# ML estimates (not calculations)

compound & symmetry & functional & absorption of a small sphere in water (700 to 1350 nm) [μm²/μm³] \\
\hline
cubic GaOTi3 & Pm-3m, No. 221 & ML-r2SCAN & 5.3 \\